{"compound": "CsKSrMnBr6", "space_group": "P-3m1", "method": "ML-r²SCAN+U+rVV10 shifted to the HSE06 gap", "Abbe no.": 34}
{"compound": "C18H12N2S2", "space_group": "C2", "method": "ML-r²SCAN+rVV10 shifted to the HSE06 gap", "Abbe no.": 16}